Estimates, from a fitted model

ML-estimated thermal conductivity [W/(m K)]:
Mn1.13S0.1Sb0.9, 4.60
LiCaF3, 3.76
Sc0.8Yb1.2Si2O7, 4.39
Rb0.1Cs0.9GaS2, 1.15
CrSeCl, 4.48
CaMn3F8 (space group Fm-3m), 2.47
Rb9CdBi6I20Cl9, 0.222
FeSn3S6, 1.05
Cd0.6Sr0.4F2, 1.95
Ba6Pd16P7, 11.5
Rb3LaF6, 1.19
rhombohedral Ca1.004Mg0.982In0.011Mn0.0029Co0.0002C2O6 (space group R-3, rhombohedral), 5.8
BaSe3Zn, 0.62
Rh0.75Fe0.25Mo, 20.3
CaYb6Sc4Ir6O28, 3.19
Sr17Ga6Cu2Sb18As2, 1.00
PdGeTe3, 1.79
Ho3Co5O12, 6.2
CeAuAs2, 5.2
Co2Ge3, 11.1
LiBiSeO, 1.07
Na2B12Mo4O31, 2.98
PrCo2As2, 11.9
Na2ZnGe2O6, 3.14